Estimates for ideal, clean interfaces

Within estimated r²SCAN+rVV10, IrSi(101) on a HfB2(0001) substrate is found to have a work of separation of 5.18 J/m².

TaN(10-10) [P-62m] on a Ti(10-10) substrate was studied in estimated r²SCAN+rVV10, where its work of separation equals 5.68 J/m².

Pmmn Cu3Al(100) on R-3m YOF(0001) was studied in estimated r²SCAN+rVV10 (remark: this method failed a lab check: work of separation), where its work of separation equals 0.46 J/m².

C2/m Pt3Si(110) on P63/mmc Hf(0001) was studied in estimated r²SCAN+rVV10, where its work of separation equals 5.43 J/m².

Within estimated r²SCAN+rVV10, Nb(100) on a HgPo(100) substrate is found to have a work of separation of 2.74 J/m².

Within estimated r²SCAN+rVV10, the B-terminated aluminium diboride-type YB2(0001)–Ta(110) interface (remark: this method has passed no lab check, and failed one on pairs that react) is found to have a work of separation of 6.91 J/m².

Within estimated r²SCAN+rVV10, P6222 TaGe2(10-10) on F-43m AlAs(110) (remark: this method failed a lab check: work of separation) is found to have a work of separation of 1.48 J/m².

Pm-3m Ni3Si(111) on Pnma Co2Si(101) was studied in estimated r²SCAN+rVV10, where its work of separation equals 4.46 J/m².